Machine-learning estimates (not first-principles results).

Calculations on SiScON glass (32.6 at.% Si, 2.5 at.% Sc, 57.2 at.% O and 7.8 at.% N) with ML-DFT (r2SCAN) (remark: a learned potential made the glass) yield a formation energy of -2.68 eV/atom.